# Output of a DFT surrogate

BaSr2CaCrFeH13 (space group P-1) / ML-r2SCAN / average electron effective mass: 2.56 m_e
Be$_{2}$(BO$_{3}$)F (space group Pbca) / ML-r2SCAN / average electron effective mass: 0.62 m_e
HgHf2S4 (space group P-3m1) / ML-r2SCAN / average electron effective mass: 0.58 m_e
Cs$_{2}$BaPaSe$_{4}$ (space group P2/m) / ML-r²SCAN+rVV10 / average electron effective mass: 4.1 m_e